A fitted model's guesses for known or invented materials (not first-principles results):

Q: What does ML-r2SCAN meta-GGA give for the yttrium nickel silicide Y2Ni2Si3 (Cmcm)?
A: The ωp is 2.49 eV.

Task: estimate the ML-r2SCAN meta-GGA result for the lanthanum palladium silicide La2PdSi (P4/mmm).
Answer: ωp 3.56 eV